Estimated by a model fitted to DFT

Q: What does ML-r²SCAN+rVV10 give for the cubic Co2MnSi(111)/hexagonal molybdenum monocarbide (10-10) interface?
A: The work of separation is 4.81 J/m².

Task: estimate the ML-r²SCAN+rVV10 result for P63/mmc YCuO2(10-10) on I4/mmm Th2N2Te(101).
Answer: work of separation 0.97 J/m²

Q: What does ML-r²SCAN+rVV10 give for the tetragonal copper(I) sulfide (101)/orthorhombic lanthanum indate (001) interface?
A: The work of separation is 0.96 J/m².

Q: What does ML-r²SCAN+rVV10 give for the β-Mo2N(001)/cubic rubidium germanium iodide (100) interface (remark: this method failed a lab check: work of separation)?
A: The work of separation is 1.36 J/m².

Task: estimate the ML-r²SCAN+rVV10 result for the cubic neodymium hexaboride (111)/fcc actinium(110) interface.
Answer: work of separation 1.61 J/m²

Q: What does ML-r²SCAN+rVV10 give for the hexagonal nickel antimonide (10-10)/trigonal silver subfluoride (10-10) interface?
A: The work of separation is 1.2 J/m².

Task: estimate the ML-r²SCAN+rVV10 result for the 1T-PtTe2(0001)/trigonal discandium carbide (0001) interface.
Answer: work of separation 2.15 J/m²

Q: What does ML-r²SCAN+rVV10 give for R-3m RbLuO2(0001) on Cmcm CaPtO3(001)?
A: The work of separation is 1 J/m².

Q: What does ML-r²SCAN+rVV10 give for Im-3m Fe(100) on Fm-3m LaTe(100)?
A: The work of separation is 1.5 J/m².

Q: What does ML-r²SCAN+rVV10 give for the cubic lanthanum monotelluride (100)/hexagonal Nb2AlC(0001) interface?
A: The work of separation is 2.09 J/m².

Task: estimate the ML-r²SCAN+rVV10 result for P4/mmm FePt(001) on I222 Ag2BaSnS4(010) (remark: this method failed a lab check: work of separation).
Answer: work of separation 2.39 J/m²

Task: estimate the ML-r²SCAN+rVV10 result for the hexagonal palladium monotelluride (10-10)/hexagonal niobium nitride (10-10) interface.
Answer: work of separation 0.53 J/m²

Task: estimate the ML-r²SCAN+rVV10 result for the fcc gold(110)/tetragonal CuAu(001) interface.
Answer: work of separation 3.34 J/m²

Task: estimate the ML-r²SCAN+rVV10 result for the hexagonal cobalt(0001)/hexagonal magnesium diboride (10-11) interface.
Answer: work of separation 3.83 J/m²

Task: estimate the ML-r²SCAN+rVV10 result for the rhombohedral SrSn2As2(0001)/cubic lanthanum monoselenide (100) interface.
Answer: work of separation 0.74 J/m²

Task: estimate the ML-r²SCAN+rVV10 result for the fcc nickel(111)/trigonal lanthanum oxyselenide (0001) interface (remark: this method failed a lab check: work of separation).
Answer: work of separation 1.33 J/m²

Q: What does ML-r²SCAN+rVV10 give for the 4H silicon carbide (10-10)/trigonal MgBe2N2(0001) interface?
A: The work of separation is 2.75 J/m².

Q: What does ML-r²SCAN+rVV10 give for the MAX-phase Zr2InN(0001)/fcc platinum(100) interface?
A: The work of separation is 6.62 J/m².

Task: estimate the ML-r²SCAN+rVV10 result for Pbcn W2C(101) on P63/mmc Re(10-10).
Answer: work of separation 5.08 J/m²

Task: estimate the ML-r²SCAN+rVV10 result for P42/mnm IrO2(100) on Cmcm ScGe(001).
Answer: work of separation 4.29 J/m²

Q: What does ML-r²SCAN+rVV10 give for the zircon-type hafnium silicate (101)/orthorhombic yttrium fluoride (010) interface?
A: The work of separation is 0.94 J/m².

Task: estimate the ML-r²SCAN+rVV10 result for the orthorhombic Ta5B6(111)/β′-TaRu(111) interface.
Answer: work of separation 5 J/m²

Task: estimate the ML-r²SCAN+rVV10 result for the orthorhombic cobalt digermanide (110)/cubic SiGe(110) interface (remark: this method failed a lab check: work of separation).
Answer: work of separation 2.27 J/m²

Task: estimate the ML-r²SCAN+rVV10 result for chromium(110) on top of Nb-terminated niobium diboride (0001) (remark: this method has passed no lab check, and failed one on pairs that react).
Answer: work of separation 4.81 J/m²